ML estimates for real and hypothetical materials (not calculations):

| crystal | space group | method | remark | result |
|---|---|---|---|---|
| Zr9Se2SN3 (11-20) | P6_3/mmc | ML-r2SCAN+rVV10 | - | vacuum work function 3.43 eV |
| amorphous Si74Ga20In6 oxide | - | ML-r2SCAN+rVV10 | a learned potential made the glass | density 2.83 g/cm^3 |
| amorphous Si0.82Zr0.18O0.8N0.8 | - | ML-r2SCAN+rVV10 | a learned potential made the glass | density 3.27 g/cm^3 |
| amorphous Si29S71 | - | ML-r2SCAN+D3 | a learned potential made the glass | energy of formation (E_form) -0.58 eV/atom |